Machine-learning estimates for materials that may not exist:

We ran ML-HSE06 on Zn₂TiON₂ (Cmc2₁, no. 36) and found that its electronic permittivity is 5.33.
We ran ML-r2SCAN on LaMg₂Pd₅ (P31m, no. 157) and found that its resistivity at 300 K is 16.1 μΩ cm.